Neural-network predictions for known or invented materials (not calculations).

| Formula | Symmetry | Case | Theory | Remark | Result |
|---|---|---|---|---|---|
| a-La82B18 | - | - | ML-r2SCAN meta-GGA | a learned potential made the glass | formation energy 0.0 eV per atom |
| tetragonal Pt2Si(100)/trigonal MgAl2C2(10-11) | - | - | ML-r2SCAN+rVV10 | this method failed a lab check | work of separation W_sep 1.8 J m⁻² |
| Co3AuC | I4/mcm, #140 | (Au_Co + Co_Au) defect complex, charge: 0 | ML-r2SCAN meta-GGA | - | antisite pair formation energy (nearby sites) 1.5 eV |
| non-crystalline MgO-Al2O3-SiO2 (28.9 mol% SiO2 and 15.6 mol% Al2O3, balance MgO) | - | - | ML-HSE06 hybrid DFT | a learned potential made the glass | estimated E_gap (incl. tail states) 5.1 eV |
| Ti(10-11)/ML MoS2 contact | - | - | ML-r2SCAN+rVV10 with HSE06 band edges | this method failed a lab check | Schottky barrier to the conduction band 1.0 eV |
| Y3CuVS7 | P63, #173 | - | ML-HSE06 hybrid DFT | - | electronic contribution to the dielectric constant 7.6 |
| non-crystalline Te62Ge21As17 | - | - | an ML model of a learned potential | - | ρ 5.2 g/cm³ |
| RbYb(BH4)4 | C2/c, #15 | - | ML-HSE06 hybrid DFT | - | electronic contribution to the dielectric constant 2.3 |
| InGaP2 | I-42d, #122 | zinc substitutional on indium, in the growth limit that most favours this defect | ML-r2SCAN with HSE06 band edges | further charges may be stable | midgap formation energy 0.0 eV |
| Ca3Al3Zr2SbO14 | P321, #150 | aluminum monovacancy, in the growth limit that most favours this defect | ML-r2SCAN with HSE06 band edges | further charges may be stable | midgap formation energy 3.3 eV |
| GaIn3O6 | P-4 | (100) surface | ML-r2SCAN meta-GGA | - | E_ads(H) from r2SCAN -0.8 eV |
| CaSnW2O8 | I-4 | - | ML-r2SCAN+rVV10 | - | estimated bandgap 2.7 eV |
| LaMg5Ni2(001) | Immm, #71 | - | ML-RPBE | - | RPBE Ead(OH) -1.7 eV |
| CuGeON(110) | Pmc21, #26 | - | ML-r2SCAN meta-GGA | - | E_vac − E_VBM 5.6 eV |
| Ga0.6875Al0.3125Sb–Ga0.3125In0.6875As heterointerface grown on GaP(001) | - | - | ML-HSE06 + SOC | this method failed a lab check | ΔEc (In0.6875Ga0.3125As relative to Al0.3125Ga0.6875Sb) -0.2 eV |
| Al (aluminum) | - | single rhodium impurity atom | ML-r2SCAN meta-GGA | - | heat of solution ΔH_sol from the pure element -2.2 eV |
| Sr6Co23 | P-3m1, #164 | - | ML-r2SCAN meta-GGA | without LO-TO splitting | highest-frequency Γ mode without LO–TO splitting 306 cm^-1 |
| HSbSe2 | Pnma, #62 | hydrogen monovacancy | ML-HSE06 hybrid DFT | further charges may be stable | ε(0/-1) − Ev 0.7 eV |
| Sc6PtAuN2 | Pmmm, #47 | - | ML-r2SCAN meta-GGA | - | shear elastic modulus 73 GPa |
| H-phase Ti2AlN(0001)/orthorhombic Bi2S3(100) stack | - | - | ML-r2SCAN+rVV10 with HSE06 band edges | this method failed a lab check | Schottky barrier to the conduction band 0.3 eV |
| K2UBi2S6O2 | P-1, #2 | - | ML-r2SCAN meta-GGA | - | shear elastic modulus 12 GPa |
| CoVO4 | Cmcm, #63 | one cobalt and one vanadium atom with their lattice sites swapped, charge: 0 | ML-r2SCAN+U | - | antisite pair formation energy (nearby sites) 2.7 eV |
| Ag2Ga2SeTe3 | C2, #5 | - | ML-r2SCAN meta-GGA | - | mean κ_lat at 300 K with no phonon–isotope scattering (r2SCAN phonon BTE) 1.1 W/m-K |
| crystalline Au3Ru gate electrode on HfO2, interfacial oxygen 2 nm⁻² | - | - | ML-r2SCAN meta-GGA | a learned potential made the glass | unrelaxed work of adhesion 1.8 J m⁻² |
| Cu17Ag23 | P-3m1, #164 | - | ML-r2SCAN meta-GGA | - | bulk modulus K 122 GPa |
| C4H2N2ZnO5Pb | P21, #4 | - | ML-r2SCAN+rVV10 | - | effective mass of a hole (m*h) 4 m₀ |
| YScO3–PbSnO3 heterointerface grown on GdScO3(001) | - | - | an ML model of a dielectric-dependent hybrid + SOC | this method failed a lab check | ΔEc (PbSnO3 relative to YScO3) -3.0 eV |
| TlBa2F5 | Cmcm | - | ML-r2SCAN+rVV10 | - | bulk modulus K 40 GPa |
| ZnTe0.5S0.5–Al0.3125Ga0.6875As0.3125P0.6875 heterointerface grown on GaAs(001) | - | - | ML-HSE06 + SOC | this method failed a lab check | ΔEv (ZnS0.5Te0.5 relative to Al0.3125Ga0.6875As0.3125P0.6875) 0.0 eV |
| Mn2Ni18AgO22 | Cmcm, #63 | - | ML-r2SCAN+U | - | CBM effective mass 3 m₀ |
| CaSc2HfS6 | R3, #146 | interstitial hafnium | ML-r2SCAN+rVV10 with HSE06 band edges | further charges may be stable | ε(+1/0) − Ev 2.6 eV |
| monoclinic TaAs2(20-1)/tetragonal Ba4Sb2O(001) stack | - | - | ML-r2SCAN+rVV10 with HSE06 band edges | this method failed a lab check | Schottky barrier to the conduction band 0.7 eV |